- La6Cu4Te8Pd5 (space group P-3m1, no. 164): ML-r2SCAN+rVV10 shear modulus 28.0 GPa
- Bi2OSe2 (space group P21/c, no. 14): ML-r2SCAN shear modulus 17.0 GPa